# Learned estimates of DFT results for possibly hypothetical materials

crystal  symmetry  theory  average sound velocity [km s⁻¹]
Au₄Cr₂In  Fd3̄m  ML-r2SCAN meta-GGA  1.54